# Surrogate-model predictions for real and hypothetical materials

crystal & symmetry & system & method & remark & result \\
\hline
Ag2MgSnS4 & I-4 & Pm on Sn's site & ML-DFT-HSE06 & further charges may be stable; 4f levels left out & (−/0) CTL above the VBM 0.34 eV \\
interface between TaSi2 and 3C-SiC(001) & - & - & ML-r2SCAN with HSE06 band edges & this method failed a lab check & ΦBn 0.42 eV \\
Zr9VGaC3 & R-3m & - & ML-DFT-PBEsol & - & heat of formation -0.47 eV/atom \\
(111)-oriented ZrNi surface & Cmcm & - & ML-r2SCAN+rVV10 & - & surface energy σ 2.06 J/m² \\
amorphous SiAlOx (Si:Al = 63:37) & - & - & ML-DFT-r2SCAN & a learned potential made the glass & formation energy -2.96 eV/atom \\
K3Yb(SO4)3 & Cc & V_K center & ML-r2SCAN with HSE06 band edges & further charges may be stable & (−/0) CTL above the VBM 1.68 eV \\
Ta(100)/CaCN2(01-12) stack & - & - & ML-r2SCAN+rVV10 with HSE06 band edges & this method failed a lab check & ΦBn 1.51 eV \\
Be7O6S & C2 & - & ML-r2SCAN+rVV10 & - & bulk modulus B 197 GPa \\